Neural-network predictions for known or invented materials (not simulated directly)

## monolayer SnS on RhTe2
ML-r2SCAN+rVV10 results
unrelaxed work of separation: 0.40 J/m²

## NbS2/MoS2 monolayer junction
ML-r2SCAN+rVV10 results
unrelaxed work of separation: 0.32 J/m²

## Ag (111)/MoTe2 monolayer junction
ML-r2SCAN+rVV10 results
unrelaxed work of separation: 0.78 J/m²

## 1T-TaSe2/ZrS3 monolayer junction
ML-r2SCAN+rVV10 results
unrelaxed work of separation: 0.28 J/m²

## Sc (0001)/α-In2Se3 monolayer (tetrahedral In down) junction
ML-r2SCAN+rVV10 results
unrelaxed work of separation: 6.23 J/m²

## monolayer MoSe2 on W(111)
ML-r2SCAN+rVV10 results
unrelaxed work of separation: 1.73 J/m²

## Sn (100)/HfSe2 monolayer junction
ML-r2SCAN+rVV10 results
unrelaxed work of separation: 0.40 J/m²

## monolayer BiOCl on CoSi2(111)
ML-r2SCAN+rVV10 results
unrelaxed work of separation: 0.26 J/m²

## NiTe2/MoSSe monolayer (Se side down) junction
ML-r2SCAN+rVV10 results
unrelaxed work of separation: 0.30 J/m²

## VTe2/arsenene monolayer junction
ML-r2SCAN+rVV10 results
unrelaxed work of separation: 0.26 J/m²

## Ir (111)/PdS2 monolayer junction
ML-r2SCAN+rVV10 results
unrelaxed work of separation: 1.95 J/m²

## RuAl (110)/ZrS3 monolayer junction
ML-r2SCAN+rVV10 results
unrelaxed work of separation: 3.35 J/m²

## monolayer BiOI on ZrSiTe
ML-r2SCAN+rVV10 results
unrelaxed work of separation: 0.22 J/m²

## Re (10-10)/h-BN monolayer junction
ML-r2SCAN+rVV10 results
unrelaxed work of separation: 0.72 J/m²

## Td-WTe2/GaS monolayer junction
ML-r2SCAN+rVV10 results
unrelaxed work of separation: 0.24 J/m²

## monolayer TiS3 on Au(110)
ML-r2SCAN+rVV10 results
unrelaxed work of separation: 0.79 J/m²